Estimated by a model fitted to DFT

P2/c Lu2WO6(101) with a P4_2/nmc ZrO2(001) overlayer / estimated r2SCAN+rVV10 / work of separation 3.03 J/m²
Pnnm In4Te3(010) with a Fm-3m Pd(100) overlayer / estimated r2SCAN+rVV10 (remark: this method failed a lab check: work of separation) / work of separation 1.84 J/m²